Rough figures, taken from calculations and perturbed at random

We ran approximate r2SCAN meta-GGA on H migration by the interstitial mechanism in BAs (space group F-43m) (zinc-blende, charge +1) and found that its energy barrier for three-dimensional migration is 1.19 eV. We ran approximate HSE06 hybrid DFT on the N–vacancy pair moving on the O sublattice in rutile SnO2 (space group P4_2/mnm) (1+ charge state) and found that its migration energy barrier along the [0 0 1] direction is 2.21 eV. We ran approximate HSE06 hybrid DFT on Si migration by the vacancy mechanism in ZrO2 (space group P21/c) (monoclinic, on Zr's site, paired with a vacancy of Zr, charge -4) and found that its barrier to migration along the (0 1 -1) plane is 4.4 eV. We ran approximate r2SCAN meta-GGA on Zn interstitial migration in 3C-SiC (space group F-43m) (2+ charge state) and found that its energy barrier for three-dimensional migration is 1.63 eV. When Hf migration by the interstitial mechanism in WS2 (space group P63/mmc) (bulk 2H, charge 0) is calculated with approximate HSE06 hybrid DFT (remark: In r2SCAN a form with the displaced host atom further from the guest, or the host further rearranged, lies up to 0.2 eV below the lowest compact form; If the spin changes on the way, to 2 unpaired electrons, the barrier in r2SCAN could be as low as 0.64 eV; If the spin changes on the way, to 2 unpaired electrons, the barrier in HSE06 could be as low as 0.69 eV), the barrier to migration along the (0 0 1) plane is 0.58 eV. When N interstitial migration in wurtzite BeO (space group P6_3mc) (1- charge state) is calculated with approximate r2SCAN meta-GGA, the energy barrier for three-dimensional migration is 1.66 eV. When Ga interstitial migration in garnet Y3Al5O12 (space group Ia-3d) (3+ charge state) is calculated with approximate r2SCAN meta-GGA, the energy barrier for three-dimensional migration is 1.1 eV. When the Be–vacancy pair moving on the Ga sublattice in zinc-blende GaSb (space group F-43m) (4- charge state) is calculated with approximate r2SCAN meta-GGA (remark: The guest and the vacancy have formal charges of one sign, so they may repel, and be kept together only by the definition), the energy barrier for three-dimensional migration is 2.36 eV. When K interstitial migration in cuprite Cu2O (space group Pn-3m) (1+ charge state) is calculated with approximate r2SCAN meta-GGA, the energy barrier for three-dimensional migration is 0 eV. When Sb migration by the interstitial mechanism in AlAs (space group F-43m) (zinc-blende, charge -1) is calculated with approximate r2SCAN meta-GGA (remark: In r2SCAN a form with the displaced host atom further from the guest, or the host further rearranged, lies up to 0.6 eV below the lowest compact form), the energy barrier for three-dimensional migration is 0.69 eV. When La migration by the vacancy mechanism in Al2O3 (space group R-3c) (corundum, on Al's site, paired with a vacancy of Al, charge -3) is calculated with approximate r2SCAN meta-GGA (remark: The lowest form has the vacancy as far from the guest as the definition allows, so they may repel, and be kept together only by the definition), the energy barrier for three-dimensional migration is 2.11 eV. When Ta interstitial migration in zinc-blende ZnSe (space group F-43m) (2+ charge state, unpaired electrons: 3) is calculated with approximate r2SCAN meta-GGA (remark: If the spin changes on the way, to 1 unpaired electrons, the barrier in r2SCAN could be as low as 1.30 eV), the energy barrier for three-dimensional migration is 1.9 eV.